ML estimates for materials that may not exist (not calculations).

[ML-r²SCAN] TiPt8/4H-SiC (0001) contact: interface energy = 0.06 J/m²
[ML-r²SCAN] Na3Y3HfS8 (01-12) [#166]: ionisation energy = 5.67 eV
[ML-r2SCAN+U] Sr3Co6As4P2O30 (010) [#43], from the bulk band edges: ionisation energy = 7.18 eV
[ML-r2SCAN+rVV10 with HSE06 band edges] half-Heusler NbFeSb (110) on a tetragonal MgF2 (110) substrate: valence band lineup (NbFeSb measured from MgF2) = 6.44 eV
[ML-r²SCAN] NaIO4 [#88], absolute temperature 300 K: kL (no isotope scattering) = 1.31 W m⁻¹ K⁻¹
[ML-r²SCAN] Y2Sc2FeNi18Ir [#15]: predicted bandgap energy = 0.00 eV
[ML-r2SCAN+rVV10] VB (111)/Cd (0001) interface (remark: this method failed a lab check): ideal work of separation = 1.92 J/m²
[ML-r2SCAN+rVV10] amorphous Al15.1Zr10.8Si10.3B6.9O20.5N36.4 (remark: a learned potential made the glass): mass density (ρ) = 3.71 g/cm^3